Approximate values from a learned model for real and hypothetical materials

## LiSrCrF6 in P312, (0001) surface, from the bulk band edges
ML-HSE06 results
VBM depth below vacuum: 7.01 eV

## PuAgBaO5 in C2/c, monoclinic, (1 0 0) facet, from the bulk band edges
ML-HSE06 results
VBM depth below vacuum: 5.77 eV